O6 Sc2 Te1 (I-42m) by ML-r2SCAN+SOC => valence-band spin splitting 0.0 meV
Ba3 Co2 H12 (P-3m1) by ML-r²SCAN => ab-plane effective electron mass 1.7 mₑ
Pd1 Pr3 Sb3 Sc6 Te1 (R3) by ML-r²SCAN => D_calc 6.0 g cm⁻³
Ti2AlC(0001) (P63/mmc)/zinc(0001) (P63/mmc) interface by ML-r2SCAN+rVV10 => ΔΦ (Ti2AlC relative to Zn) 0.5 eV
Al10 Dy1 Sc1 Y8 (I4/mmm) by ML-r²SCAN => lowest bare plasma energy over all polarisations 2.9 eV
In3 Mg2 Sr2 (P-1) by ML-r²SCAN => volume 30 Å3/atom
Fe6WO12 (R-3), at 300 K by ML-r²SCAN => upper cut-off frequency enclosing 50% of the integrated spectral thermal conductivity κ(ω) 60 1/cm
olivine-type NaHoGeO4, at 300 K by ML-r²SCAN => median heat-carrier speed 2.7 km/s